Learned estimates of DFT results for known or invented materials

NbAuSi in I41/amd | ML-r²SCAN | cohesive energy: 5.19 eV/atom
Ca9NdTeAs3Se6 in Pc | ML-r2SCAN shifted to the HSE06 gap | refractive index at 589 nm (along c): 3.02
Mn2HfGe4O12 in P4/nbm | ML-r2SCAN+U | minimum lattice thermal conductivity: 1.41 W/(m K)
Zr3Nb3V9Co3O41 in P1 | ML-HSE06 | reflectance below the gap: 0.119
PrP5 in P21/m | ML-r²SCAN | strongest infrared line: 376 cm-1
Sc4BN5 in Ama2 | ML-r2SCAN with spin–orbit coupling | r2SCAN gap with the coupling: 0.50 eV
Ti2Nb3Ru in P63/mmc | ML-r²SCAN | highest plasma frequency: 3.23 eV
Sr(VO)2(PO4)2 in Fdd2, evaluated at temperature T = 300 K | ML-r2SCAN+U | four phonon percent of heat carrying phonons scattering: 7.0
BaAu2F8 in I422 | ML-r²SCAN | cohesive energy: 3.55 eV/atom
LaZnTe2 in P-421m | ML-r2SCAN+rVV10 | cohesive energy with spin-orbit coupling: 3.69 eV/atom
Pr3Hf2Zn7 in R-3m | ML-r²SCAN | universal anisotropy index: 0.221
Cd2GeSiAs4 in I-4, point defect C_As | ML-HSE06 (remark: further charges may be stable) | transition level below conduction band (0/-1): 1.00 eV
Ce2La8O15 in P2/c | ML-r2SCAN shifted to the HSE06 gap | efficiency of an ideal solar cell 0.5 μm thick by direct absorption: 7.9 %
Se20H18O in P-1 | ML-r2SCAN+rVV10 shifted to the HSE06 gap | onset of direct absorption at 10 per μm: 2.85 eV
Mn3Ni in I4/mmm | ML-r²SCAN | elastic constant (C66): 102.6 GPa
Ba2Ag4P3Ge in P-4m2 | ML-r²SCAN | permittivity at 633 nm (ε1): 3.1